Estimated by a model fitted to DFT

| crystal | symmetry | system | method | remark | charge-state transition level (+1/0) referenced to the VBM [eV] |
|---|---|---|---|---|---|
| hafnium zirconium oxide HfZrO₄ | Pc | B substitutional on Hf adjacent to a Lu substitutional on Zr, an ordered alloy | estimated DFT-HSE06 | shallow levels aren't counted | 0.69 |